cubic SrF2(111) grown on hexagonal Tb(10-11) / ML-r2SCAN+rVV10 (remark: this method failed a lab check) / ideal work of separation 1.06 J/m^2